Within ML-r2SCAN with HSE06's shift, amorphous Si84Zr16 oxynitride with 68% N (remark: a learned potential made the glass; this method failed a lab check) is found to have a predicted Tauc gap of 3.6 eV.